Wherever a method is named below, the value is a machine-learned estimate of what it would give, not a calculation or measurement. Some random noise has been added.

For a system consisting of the nearest-neighbour pair of the Sr-on-Al substitution and the B_i defect in wurtzite AlN, the ML-predicted HSE06 neutral-pair binding energy (positive when the pair is more stable than its separate neutral parts) is 4.64 eV.
ML-predicted HSE06 | the 1NN complex of one Bi atom in place of a host O atom with Ta at a site normally held by La in rhombohedral LaAlO3 | neutral-state binding energy | 5.9 eV
At the ML-predicted HSE06 level, the binding energy (drop in energy from two distant neutral defects to one neutral pair) for a defect pair in ZnS (F-43m) with Hf at an interstitial site next to Sb on the S sublattice is 3.0 eV.
ML-predicted HSE06 | a complex of Zr at an interstitial site and one Fe atom in an interstitial position at nearest-neighbour separation in MgO (Fm-3m) | pair stabilization energy (energy saved by combining two neutral defects into a neutral complex) | about 4.6 eV
The binding energy (separated minus paired, all defects neutral) for CaF2 in which a single F vacancy has captured the Ru_i defect, according to ML-predicted HSE06, is about 1.95 eV.
ML-predicted HSE06 | the C-on-Zn substitution directly beside In occupying one Zn site in zinc-blende ZnSe | neutral complex binding energy | about 0.8 eV
Within the ML-predicted HSE06 approximation, the pair binding energy (energy of the isolated neutral defects minus that of the neutral pair) for an extra Ru atom between lattice sites and the Sr-on-Hf substitution on neighbouring sites in HfO2 (Pca21) takes the value about 5.57 eV.
The table lists the ML-predicted HSE06 defect binding energy (pair and separate parts all uncharged, positive means bound) for the H_O substitutional defect as a nearest neighbour of the W_i defect in Y2O3 (Ia-3) as 2.4 eV.
With the ML-predicted HSE06 functional, the complex binding energy (sum of the two neutral formation energies minus that of the neutral pair) for an interstitial Zr atom adjacent to substitutional Mo on the Sn site in litharge-type SnO works out to about 0.34 eV.
The short answer is that the ML-predicted HSE06 defect-pair binding energy (all species neutral, positive for attraction) for C on the O sublattice and the Au interstitial side by side in HfSiO4 (I41/amd) is about 2.2 eV.
Our ML-predicted HSE06 estimate of the pairwise binding energy for the nearest-neighbour pair of a single Cu atom replacing Al and a single Re atom replacing Al in α-Al2O3 (remark: all defects neutral) is 2.0 eV.
Our ML-predicted HSE06 estimate of the pair binding energy (neutral charge states, negative if unbound) for substitutional C on the Te site and N occupying one Mo site in adjacent positions in the monolayer MoTe2 lattice is 1.49 eV.
At the ML-predicted HSE06 level, the neutral-pair binding energy for substitutional Ag on the Hf site directly beside Cr at a site normally held by Hf in polar orthorhombic HfO2 is 1.64 eV.
The ML-predicted HSE06 data give the binding energy (neutral pair relative to its separate neutral parts, positive if bound) for the first-neighbour pair formed by Ba on the Ga sublattice and a single P atom replacing Ga in GaAs (F-43m) as 1.6 eV.
